# Output of a DFT surrogate for materials that may not exist (not simulated directly)

crystal  space group  system  method  result
Te12 Th3 Y4  Cm  neutral point defect V(Y), Y-rich  ML-r2SCAN+rVV10  change in total magnetization 0.74 Bohr magnetons
Cu1 N4 Na2 O12  P-1  -  ML-r2SCAN and HSE06  IR intensity of the most intense mode 2299 km/mol